Source of all values: a machine-learned model estimating the named method's output, not calculations or measurements. Some random noise has been added.

Property: binding energy of the complex for neutral defects (energy released on pairing); system: the Sb-Si pair (Sb_Ca–Si_F) in fluorite CaF₂; estimated hybrid DFT (HSE06) value: 4.1 eV.
The binding energy of the complex for neutral defects (positive means attraction) obtained with estimated hybrid DFT (HSE06) for bromine incorporated on the oxygen sublattice next to molybdenum incorporated on the beryllium sublattice in wurtzite BeO is -0.1 eV.
In the estimated hybrid DFT (HSE06) description of a defect pair in ML MoTe2 with a vacancy on the Te sublattice next to the silicon-on-Te substitution, the pair binding energy (energy of the isolated neutral defects minus that of the neutral pair) is about 0.9 eV.
With exchange and correlation described by estimated hybrid DFT (HSE06), the pairing energy (neutral pair from neutral constituents, energy cost of separating the pair) for the V_O-Zrᵢ associate in cassiterite (SnO₂) is 0.53 eV.
The entry for the Cl(C)-As(C) associate in 3C-SiC (F4̄3m) records the estimated hybrid DFT (HSE06) binding energy of the complex for neutral pair from neutral constituents (positive means attraction) as 0.7 eV.
If you need the pair binding energy for neutral pair from neutral constituents (positive = bound) for the F_{As}-B_{Al} complex in AlAs, estimated hybrid DFT (HSE06) gives 1.0 eV.
The estimated hybrid DFT (HSE06) result for the binding energy (positive if they attract) (between neutral defects) of the (V_Si + Y_Si) complex in HfSiO₄ (hafnium(IV) silicate) (I4₁/amd, No. 141) is 0.7 eV.
With estimated hybrid DFT (HSE06), the complex binding energy (neutral pair from neutral constituents, positive means attraction) for P incorporated on the O sublattice adjacent to Ga incorporated on the Ti sublattice in rutile TiO$_{2}$ (P4$_{2}$/mnm, #136) is about 2.3 eV.
The binding energy (neutral pair from neutral constituents, positive means attraction) obtained with estimated hybrid DFT (HSE06) for a complex of a B dopant on a Zn site and a N dopant on a S site in zinc blende ZnS is about 4.12 eV.
The pairing energy (neutral pair from neutral constituents, positive if bound) obtained with estimated hybrid DFT (HSE06) for P on Ti's site next to interstitial Ni in tetragonal SrTiO3 (I4/mcm) is 1.65 eV.
For the binding energy (positive if they attract) (between neutral defects) of the complex formed by a phosphorus atom occupying an antimony lattice site and the nitrogen interstitial (P_{Sb}–Nᵢ) in gallium antimonide, estimated hybrid DFT (HSE06) yields about 1.4 eV.
Estimated hybrid DFT (HSE06) puts the E$_b$ (neutral pair from neutral constituents, isolated defects minus complex) for Sn incorporated on the Ga sublattice neighboring interstitial Cr in zinc-blende gallium(III) antimonide (F$\bar{4}$3m) at 0.2 eV.
Estimated hybrid DFT (HSE06) predicts the binding energy of the complex (neutral defects, > 0 is attractive) for Si on Zr's site next to interstitial Pd in HfZrO4 (Pc, an ordered alloy) to be about 2.7 eV.
In the case of the P-Te pair (P_O–Te_O) in anatase (TiO2), the E_b for neutral pair from neutral constituents (> 0 is attractive) from estimated hybrid DFT (HSE06) is 1.79 eV.
Result for boron at a site normally held by W directly beside the W vacancy in ML WS2 (remark: all defects neutral), estimated hybrid DFT (HSE06) level, binding energy: 1.5 eV.
Based on estimated hybrid DFT (HSE06), the binding energy Eb (neutral defects, > 0 is attractive) for vanadium in an interstitial position neighboring platinum in an interstitial position in GaAs is estimated at 0.84 eV.
When substitutional O on the As site complexed with Ag at an interstitial site in gallium monoarsenide (GaAs) is treated with estimated hybrid DFT (HSE06), the pair binding energy (neutral defects, isolated defects minus complex) is 0.84 eV.
